Estimates, from a fitted model

# ML-estimated bulk modulus [GPa]; ML-estimated Young's modulus [GPa]; ML-estimated linear thermal expansion coefficient [10⁻⁶/K]
Fe$_{0.85}$Mn$_{0.15}$, 139 200 12
Hf$_{3}$VLa$_{8}$, 37.7 48 10
As$_{0.81}$Ir$_{0.19}$, 140 200 7.9
cubic V$_{2}$GeS$_{4}$ [Fd-3m], 87 120 13
K$_{0.97}$Ca$_{0.03}$Al$_{0.968}$Mg$_{0.032}$Ge$_{2}$O$_{6}$, 84 120 8.0
Mn$_{5}$AgW$_{3}$N$_{2}$, 210 290 10
LaCo$_{4}$P$_{12}$, 150 270 9
monoclinic Cs$_{3}$InCl$_{6}$ [P2$_{1}$/c], 13.8 16 35
Rb2Ag6Hg3Se7, 32.0 32 24
cubic Nb$_{2.9}$Gd$_{0.1}$Al [Pm-3n], 170 120 8
Sr$_{2}$Mn$_{3}$O$_{8}$, 128 140 9
CaTi$_{3}$AlN, 116 170 10
cubic Hf$_{0.99}$Zr$_{0.01}$C [Fm-3m], 242 450 7.2
Cl$_{3}$I$_{2}$K$_{2}$Lu, 15.3 19 28
Al$_{2}$Fe$_{3}$Ge$_{3}$O$_{12}$, 177 210 5.5
CaAgO$_{2}$, 94 130 15
Rh10Se14S, 112 120 11
RhClO2, 87 100 14
GdRuAs, 119 150 10
rhombohedral ZnGaO$_{2}$ [R-3m], 133 140 7.2
MoLa$_{3}$, 38.4 44 9
KSb$_{3}$, 15.8 24 26
LuHO$_{2}$, 106 140 10
La5Ti4.25Sr0.75O17.05, 159 210 11
hexagonal Sn$_{4.92}$Pd$_{0.95}$Au$_{3.63}$Te$_{0.5}$ [P6$_{3}$/mmc], 85 68 16
CeZnGa$_{2}$Se$_{6}$, 44.3 57 10
CeGaAu$_{2}$, 94 72 15
LaBP, 100 150 9
In0.539Ta0.15Nb2.85Te4, 74 90 12
CsAg4Se2C2F6N, 23.7 21 27
CoS$_{0.8455}$Se$_{0.0445}$, 113 160 11
orthorhombic Rb$_{2}$ZnN$_{12}$ [Pca2$_{1}$], 17.9 23 31